Machine-learning estimates, not calculations

Compound & Space group & System & Method & Remark & Result \\
\hline
Si-I & - & Pd substituting for Si directly beside Ga on the Si sublattice & ML-predicted HSE06 & shallow levels aren't counted & +1/0 charge-state transition energy above the VBM 0.45 eV \\
monoclinic HfO2 & - & Mn at a site normally held by Hf adjacent to Ca at a site normally held by Hf & surrogate HSE06 & shallow levels aren't counted & position of the -4/-5 level above the VBM 5.59 eV \\
wurtzite AlN & - & C on N's site next to interstitial C & ML-HSE06 & shallow levels aren't counted & energy of the +1/0 transition above the valence band top 3 eV \\
rutile TiO2 & P42/mnm & Al on Ti's site next to interstitial Fe & ML-estimated HSE06 & shallow levels aren't counted & thermodynamic charge transition level (+3/+2) from the valence band 0.38 eV \\
2H-WS2 & - & N at a S site paired with P substituting for W & ML-predicted HSE06 & shallow levels aren't counted & thermodynamic charge transition level (-1/-2) from the valence band 0.8 eV \\
alpha-GaN & - & La_Ga-Be_i pair & ML-estimated HSE06 & shallow levels aren't counted & transition level above valence band (+1/0) 3.19 eV \\
bixbyite In2O3 & - & Ba_In-Ge_In complex & ML-predicted HSE06 & shallow levels aren't counted & +1/0 level, VBM-referenced 0.67 eV \\
cubic BN & - & nearest-neighbor pair of substitutional Fe on the B sublattice and an Al_B substitution & surrogate HSE06 & shallow levels aren't counted & position of the 0/-1 level above the VBM 3.9 eV \\
cubic diamond (C) & - & complex of Ga substituting for C and interstitial K & estimated HSE06 & shallow levels aren't counted & thermodynamic +1/0 level above the valence band 0.43 eV \\
rutile GeO2 & - & nearest-neighbour configuration of the Y-on-Ge substitution and the Na_Ge substitutional defect & ML-predicted HSE06 & shallow levels aren't counted & -3/-4 charge-state transition energy above the VBM 2.42 eV \\
4H-SiC & P63mc & Cl on Si's site next to S on C's site & ML-estimated HSE06 & shallow levels aren't counted & -1/-2 thermodynamic level (from VBM) 3.13 eV \\
sapphire (Al2O3) & - & complex of a copper interstitial defect and a vanadium interstitial defect & ML-predicted hybrid DFT (HSE06) & shallow levels aren't counted & ε(0/1-) − E_v 7.42 eV \\